Machine-learning estimates for possibly hypothetical materials:

- Bi2Se3 (R-3m), Cr on Bi's site, in the growth that favours it most: ML-r2SCAN+rVV10 with HSE06 band edges (remark: further charges may be stable) ΔHf (EF = E_VBM + Eg/2) 0.35 eV
- Ca2Cu2O5 (Pna21), Al on Cu's site, in the growth that favours it most: ML-r2SCAN with HSE06 band edges (remark: further charges may be stable) ΔHf (EF = E_VBM + Eg/2) 1.05 eV
- 1L-GaS supported on Ru(0001): ML-r2SCAN+rVV10 work per unit area to rigidly separate the interface 1.23 J/m²
- Y2Se2O7 (I41/a), Se and Y on each other's sites, charge: 0: ML-r2SCAN+U E_f (close antisite pair) 2.89 eV
- crystalline Os3ZrC4 on amorphous ZrO2: ML-r²SCAN (remark: a learned potential made the glass; this method failed a lab check) metal gate effective work function 4.21 eV
- FeCoAs4P2 (P4_2/mnm): ML-r²SCAN intraband plasma frequency 2.02 eV
- Na4MgGe2Se6 (C2), at 300 K: ML-r²SCAN monoisotopic lattice thermal conductivity 1.06 W/mK
- Mn2PdF6 (Cm): ML-r²SCAN CBM effective mass 6.0 mₑ
- monolayer BiOBr on TiC(100): ML-r2SCAN+rVV10 with HSE06 band edges (remark: this method failed a lab check) Schottky barrier to the conduction band -0.20 eV
- PtAg3 (Pm-3m), Ag and Pt on each other's sites, charge: 0: ML-r²SCAN E_f (close antisite pair) -0.02 eV
- Pb2Bi2Ba5 (P-3m1), at 300 K: ML-r2SCAN+rVV10 monoisotopic lattice thermal conductivity 0.84 W/mK
- crystalline MoWC2/amorphous ZrO2 gate stack, interfacial oxygen 7 nm⁻²: ML-r²SCAN (remark: a learned potential made the glass) unrelaxed Wad 2.77 J/m²